* 67WO₃·33SiO₂ glass: ML-r2SCAN+rVV10 (remark: a learned potential made the glass) density 4.52 g/cm3